formula & space group & method & bulk modulus of elasticity [GPa] \\
\hline
RhCu$_{2}$Pt$_{5}$ & #139 & ML-r²SCAN & 240 \\